orthorhombic Cd2GeAs4 (101)/cubic Ga (100) heterointerface, lattice match 2 by ML-r²SCAN+rVV10 with HSE06 band edges -> VBM of Cd2GeAs4 relative to Ga 0.01 eV
cubic CsF (110)/cubic GaAs (110) heterointerface by ML-r²SCAN+rVV10 with HSE06 band edges -> VBM of CsF relative to GaAs -3.63 eV